Task: estimate the ML-r2SCAN result for Ti₀.₆₉Cu₀.₂Zr₀.₀₆Mo₀.₀₅ glass (remark: a learned potential made the glass).
Answer: density (d) 5.7 g/cm3

Q: What does ML-r2SCAN+rVV10 give for amorphous Ta₀.₅₆Ti₀.₂₆La₀.₁₈Ox (remark: a learned potential made the glass)?
A: The density (d) is 6.7 g/cm3.